Properties predicted by machine learning (not first-principles results).

PtCaLi₄Ba₂O₇ (Pm), T/K = 300 by ML-DFT (r2SCAN) => thermal-conductivity-weighted median phonon group velocity 2.54 km/s
La₂Si₂O₅Se₂ (I4/mmm), T/K = 300 by ML-DFT (r2SCAN) => thermal-conductivity-weighted median phonon group velocity 2.60 km/s
La(SeO3)Cl (Pnma), at 300 K by ML-DFT (r2SCAN) => thermal-conductivity-weighted median phonon group velocity 2.07 km/s
C11H11N3O (P-1), at 300 K by ML-r2SCAN+rVV10 => thermal-conductivity-weighted median phonon group velocity 2.49 km/s
SnInSe (Pnma), T/K = 300 by ML-r2SCAN+rVV10 => thermal-conductivity-weighted median phonon group velocity 1.45 km/s
wurtzite-derived MoZn₃N₄, T/K = 300 by ML-DFT (r2SCAN) => thermal-conductivity-weighted median phonon group velocity 3.00 km/s
BaSrH₂P₂O₈ (P2₁/c), T/K = 300 by ML-DFT (r2SCAN) => thermal-conductivity-weighted median phonon group velocity 2.44 km/s
Sb2AsTe2 (C2/m), at 300 K by ML-r2SCAN+rVV10 => thermal-conductivity-weighted median phonon group velocity 1.48 km/s